Approximate values from a learned model for possibly hypothetical materials (not simulated directly)

With ML-r2SCAN+U, we obtain for EuSeIrO6 (P-31c) a shear modulus of 51 GPa. With ML-r²SCAN, we obtain for AgSb (Imma) a shear modulus of 19.9 GPa.